Estimates for ideal, clean interfaces

Task: estimate the surrogate r²SCAN+rVV10 result for the VSi2(11−21) (C40 structure)/Nb(110) interface (remark: this method has passed no lab check, and failed one on pairs that react).
Answer: work of separation 4.1 J/m²

Task: estimate the surrogate r²SCAN+rVV10 result for the cubic LuMg(100)/hexagonal Co(10-10) interface.
Answer: work of separation 3.6 J/m²

Task: estimate the surrogate r²SCAN+rVV10 result for the cubic Laves phase MgCu2(110)/tetragonal Mo5Ge3(110) interface.
Answer: work of separation 3.3 J/m²

Q: What does surrogate r²SCAN+rVV10 give for the Nb2C(0001) (anti-CdI2 structure)/Sr(001) interface (remark: this method has passed no lab check, and failed one on pairs that react)?
A: The work of separation is 1.8 J/m².

Task: estimate the surrogate r²SCAN+rVV10 result for the tetragonal PdHg(110)/cubic PbSe(110) interface (remark: this method failed a lab check: work of separation).
Answer: work of separation 1.1 J/m²

Q: What does surrogate r²SCAN+rVV10 give for the hexagonal perovskite Ba5Ta4O15(0001)/P-AuBr(001) interface?
A: The work of separation is 0.3 J/m².

Q: What does surrogate r²SCAN+rVV10 give for the CsCl-type HoMg(100)/tetragonal RbAlF4(100) interface (remark: this method failed a lab check: work of separation)?
A: The work of separation is 1 J/m².

Task: estimate the surrogate r²SCAN+rVV10 result for the tetragonal Nb5Ge3(110)/trigonal Pr2O2S(0001) interface (remark: this method failed a lab check: work of separation).
Answer: work of separation 1.6 J/m²

Task: estimate the surrogate r²SCAN+rVV10 result for the orthorhombic Hf3AlN(001)/orthorhombic Pd3B(010) interface.
Answer: work of separation 3.9 J/m²

Q: What does surrogate r²SCAN+rVV10 give for F-43m InAs(110) on R-3m RbErO2(10-14)?
A: The work of separation is 0.5 J/m².

Q: What does surrogate r²SCAN+rVV10 give for P63/mcm Zr5Ge3(10-10) on Fd-3m NdPt2(110)?
A: The work of separation is 4.1 J/m².

Q: What does surrogate r²SCAN+rVV10 give for the orthorhombic TiSi(110)/tetragonal TiGa3(112) interface?
A: The work of separation is 2.5 J/m².

Task: estimate the surrogate r²SCAN+rVV10 result for P-3m1 Ni2In3(10-10) on Pmmn Cu3Al(001).
Answer: work of separation 3.3 J/m²

Task: estimate the surrogate r²SCAN+rVV10 result for the rhombohedral HgIn(01-12)/tetragonal Ti2N(111) interface.
Answer: work of separation 2.4 J/m²

Q: What does surrogate r²SCAN+rVV10 give for the cubic NaCl(110)/monoclinic Cu2SnS3(010) interface?
A: The work of separation is 0.6 J/m².

Task: estimate the surrogate r²SCAN+rVV10 result for the TaN-ended Ta2N(10−11) (ε-Fe2N structure)/Li(110) interface (remark: this method has passed no lab check, and failed one on pairs that react).
Answer: work of separation 2.1 J/m²

Task: estimate the surrogate r²SCAN+rVV10 result for Hf(0001) on W-ended W2B(001) (CuAl2 structure) (remark: this method has passed no lab check, and failed one on pairs that react).
Answer: work of separation 5.2 J/m²

Task: estimate the surrogate r²SCAN+rVV10 result for the VC(110) (rock salt structure)/Ir(001) interface (remark: this method has passed no lab check, and failed one on pairs that react).
Answer: work of separation 5.5 J/m²

Task: estimate the surrogate r²SCAN+rVV10 result for the tetragonal TiH2(101)/hexagonal ZnO(10-10) interface (remark: this method failed a lab check: work of separation).
Answer: work of separation 2.2 J/m²

Task: estimate the surrogate r²SCAN+rVV10 result for the orthorhombic Fe3Al2Si4(010)/TiO2(101) (I41/amd) interface (remark: this method failed a lab check: work of separation).
Answer: work of separation 2 J/m²

Task: estimate the surrogate r²SCAN+rVV10 result for the SrO-ended SrTiO3(001) (cubic perovskite structure)/Ir(001) interface (remark: this method failed a lab check: a work of adhesion's change between two substrates).
Answer: work of separation 1.2 J/m²

Task: estimate the surrogate r²SCAN+rVV10 result for the orthorhombic SrSn(010)/D0a Cu3Al(001) interface.
Answer: work of separation 1.3 J/m²

Task: estimate the surrogate r²SCAN+rVV10 result for the tetragonal CrO2(100)/trigonal SiTe2(01-11) interface.
Answer: work of separation 0.7 J/m²

Q: What does surrogate r²SCAN+rVV10 give for the hexagonal Nb3Te4(10-10)/orthorhombic ScGe(111) interface?
A: The work of separation is 1.3 J/m².